Rough figures, taken from calculations and perturbed at random

{"formula": "TiO2", "sg": "I41/amd", "case": "interstitially diffusing W with charge +4, anatase", "xc": "approximate r2SCAN", "diffusion barrier (in all three dimensions) [eV]": 2.29}
{"formula": "garnet Y3Al5O12", "case": "interstitial Ti with charge +4", "xc": "approximate r2SCAN", "remark": "In r2SCAN a form with the displaced host atom further from the guest, or the host further rearranged, lies up to 0.2 eV below the lowest compact form", "migration barrier (in all three dimensions) [eV]": 1.76}